Crystal & Theory & Remark & Predicted Tauc band gap [eV] \\
\hline
amorphous hafnium lanthanum tantalum oxide (Hf0.49La0.28Ta0.23O1.975) & ML-r²SCAN with HSE06's shift & a learned potential made the glass; this method failed a lab check & 5.13 \\